Machine-learning estimates, not calculations

## P6₃/mmc Ta₃AlC₂(0001)/P4/mmm CoPt(101) stack
ML-r2SCAN+rVV10 results
work of separation: 5.2 J/m2

## I4̄2d CuPN₂(100)/R3̄ MgTiO₃(0001) stack
ML-r2SCAN+rVV10 results
work of separation: 1.9 J/m2

## Cu(001) on Ta3N5(011) (pseudobrookite structure)
ML-r2SCAN+rVV10 results
remark: this method failed its lab check
work of separation: 1.5 J/m2

## Fm-3m Co2FeAl(110) on Fm-3m Ir2P(100)
ML-r2SCAN+rVV10 results
work of separation: 5.3 J/m2

## P4/nmm CuMnAs(001)/P4/nmm WO₃(001) stack
ML-r2SCAN+rVV10 results
remark: this method failed a lab check: work of separation
work of separation: 1.2 J/m2

## Pm3̄m BaSnO₃(100)/Pna2₁ BiInO₃(010) stack
ML-r2SCAN+rVV10 results
work of separation: 1.4 J/m2

## P6/mmm MgB₂(101̄1)/P6/mmm TiB₂(101̄2) stack
ML-r2SCAN+rVV10 results
work of separation: 3 J/m2

## P6₃/mmc BaNiO₃(101̄0)/R3̄m MgCN₂(112̄0) stack
ML-r2SCAN+rVV10 results
work of separation: 0.5 J/m2

## Pnnm PtGe₂(110)/P4/mmm MnGa(001) stack
ML-r2SCAN+rVV10 results
work of separation: 2.8 J/m2

## F4̄3m InAs(111)A/P6̄2m CaAgAs(101̄0) stack
ML-r2SCAN+rVV10 results
work of separation: 1.3 J/m2

## Fm-3m ErAs(100) on P4/nmm CaHBr(001)
ML-r2SCAN+rVV10 results
remark: this method failed a lab check: work of separation
work of separation: 0.3 J/m2

## Pm-3m Ti3InN(100) on Pmmn Cu3Al(021)
ML-r2SCAN+rVV10 results
work of separation: 2.9 J/m2